Output of a DFT surrogate for materials that may not exist (not first-principles results):

Crystal & Symmetry & System & Method & Ionization potential [eV] \\
\hline
BiKSeTe (001) surface & P21/c, no. 14 & - & ML-r2SCAN+rVV10 & 4.9 \\
Ca3N6Sn2Ti (01-14) surface & P-3m1, no. 164 & - & ML-r2SCAN+rVV10 & 3.8 \\
As2HgO8Ti (001) surface & C2/m, no. 12 & - & ML-r2SCAN & 7.3 \\
EuF4Mg (150) surface & Cmcm, no. 63 & - & ML-r2SCAN & 2.6 \\
Al2As4CdTi (101) surface & I-4, no. 82 & - & ML-r2SCAN & 5.3 \\
sodium triniobate (NaNb3O8) & P21/c, no. 14 & (100) face & ML-r2SCAN & 7.0 \\
Ge2O3Rb2 (100) surface & I213, no. 199 & - & ML-r2SCAN & 2.8 \\
O6Rb2TeW (110) surface & P213, no. 198 & - & ML-r2SCAN & 6.0 \\